Br8Fe2KRh (No. 147); ML-r2SCAN+U+rVV10 shifted to the HSE06 gap; optical absorption coefficient for vertical transitions at a wavelength of 589 nm 0.0 per μm
HgC4N3H5I2 (No. 31); ML-r2SCAN+rVV10 shifted to the HSE06 gap; optical absorption coefficient for vertical transitions at a wavelength of 589 nm 0.0 per μm
Ag4Cd6F25Rb3Tl2 (No. 63); ML-r2SCAN+rVV10 shifted to the HSE06 gap; optical absorption coefficient for vertical transitions at a wavelength of 589 nm 0.0 per μm
MnO6Ti2 (No. 58); ML-r2SCAN+U shifted to the HSE06 gap; optical absorption coefficient for vertical transitions at a wavelength of 589 nm 0.0 per μm
NaSbSnTe3 (No. 156); ML-r2SCAN+rVV10 shifted to the HSE06 gap; optical absorption coefficient for vertical transitions at a wavelength of 589 nm 66.2 per μm
Ca2HfS5Zn (No. 36); ML-r2SCAN shifted to the HSE06 gap; optical absorption coefficient for vertical transitions at a wavelength of 589 nm 0.1 per μm
BaAgTaSe4 (P21/m); ML-r2SCAN+rVV10 shifted to the HSE06 gap; optical absorption coefficient for vertical transitions at a wavelength of 589 nm 0.0 per μm
EuGe3H2K3O10 (No. 62); ML-r2SCAN shifted to the HSE06 gap; optical absorption coefficient for vertical transitions at a wavelength of 589 nm 0.0 per μm
Ce3CuSb3TeO12 (P1); ML-r2SCAN shifted to the HSE06 gap; optical absorption coefficient for vertical transitions at a wavelength of 589 nm 0.3 per μm
Li2InFe2BiO7 (P-1); ML-r2SCAN+U shifted to the HSE06 gap; optical absorption coefficient for vertical transitions at a wavelength of 589 nm 0.0 per μm
CrInMnO4 (No. 74); ML-r2SCAN+U shifted to the HSE06 gap; optical absorption coefficient for vertical transitions at a wavelength of 589 nm 0.0 per μm
ordered RbGe0.5Sn0.5Br3 (No. 148); ML-r2SCAN+rVV10 shifted to the HSE06 gap; optical absorption coefficient for vertical transitions at a wavelength of 589 nm 4.3 per μm
Cd2O6PdPu (No. 146); ML-r2SCAN shifted to the HSE06 gap; optical absorption coefficient for vertical transitions at a wavelength of 589 nm 4.0 per μm
GeSr4Te2 (No. 9); ML-r2SCAN+rVV10 shifted to the HSE06 gap; optical absorption coefficient for vertical transitions at a wavelength of 589 nm 19.8 per μm
BeS4Sc2 (No. 62); ML-r2SCAN shifted to the HSE06 gap; optical absorption coefficient for vertical transitions at a wavelength of 589 nm 0.0 per μm
MnSb2Se4 (No. 194); ML-r2SCAN+rVV10 shifted to the HSE06 gap; optical absorption coefficient for vertical transitions at a wavelength of 589 nm 30.2 per μm
AlCd3Na12P7 (No. 11); ML-r2SCAN+rVV10 shifted to the HSE06 gap; optical absorption coefficient for vertical transitions at a wavelength of 589 nm 5.4 per μm
BiLiSe (No. 29); ML-r2SCAN+rVV10 shifted to the HSE06 gap; optical absorption coefficient for vertical transitions at a wavelength of 589 nm 28.7 per μm
Na3Lu3Nb2Re2Te14 (P-1); ML-r2SCAN shifted to the HSE06 gap with spin–orbit coupling; optical absorption coefficient for vertical transitions at a wavelength of 589 nm 21.6 per μm
CaO4Te (No. 166); ML-r2SCAN shifted to the HSE06 gap; optical absorption coefficient for vertical transitions at a wavelength of 589 nm 0.0 per μm
SrInNbO5 (C2/c); ML-r2SCAN shifted to the HSE06 gap; optical absorption coefficient for vertical transitions at a wavelength of 589 nm 0.0 per μm
C11H15CuBr3O5 (No. 2); ML-r2SCAN+rVV10 shifted to the HSE06 gap; optical absorption coefficient for vertical transitions at a wavelength of 589 nm 0.0 per μm
Br8CsH2Pa (No. 2); ML-r2SCAN+rVV10 shifted to the HSE06 gap; optical absorption coefficient for vertical transitions at a wavelength of 589 nm 0.0 per μm
C4H14Cl4N2Pd (No. 14); ML-r2SCAN+rVV10 shifted to the HSE06 gap; optical absorption coefficient for vertical transitions at a wavelength of 589 nm 0.0 per μm
LaFeF6 (R-3m); ML-r2SCAN shifted to the HSE06 gap; optical absorption coefficient for vertical transitions at a wavelength of 589 nm 0.0 per μm
NaSn3SbTe5 (R3m); ML-r2SCAN+rVV10 shifted to the HSE06 gap; optical absorption coefficient for vertical transitions at a wavelength of 589 nm 85.0 per μm
Ag2PtO3 (P-3m1); ML-r2SCAN shifted to the HSE06 gap; optical absorption coefficient for vertical transitions at a wavelength of 589 nm 0.6 per μm
Ba3SbN (Pm-3m); ML-r2SCAN shifted to the HSE06 gap; optical absorption coefficient for vertical transitions at a wavelength of 589 nm 12.4 per μm
VAs3(PO4)4 (Pm); ML-r2SCAN+U shifted to the HSE06 gap; optical absorption coefficient for vertical transitions at a wavelength of 589 nm 0.0 per μm
BaMgGeSe4 (Ama2); ML-r2SCAN+rVV10 shifted to the HSE06 gap; optical absorption coefficient for vertical transitions at a wavelength of 589 nm 0.0 per μm
Ni3O16TiV4 (No. 6); ML-r2SCAN shifted to the HSE06 gap; optical absorption coefficient for vertical transitions at a wavelength of 589 nm 13.9 per μm
C12H6F2N2O4Zn (No. 43); ML-r2SCAN+rVV10 shifted to the HSE06 gap; optical absorption coefficient for vertical transitions at a wavelength of 589 nm 0.0 per μm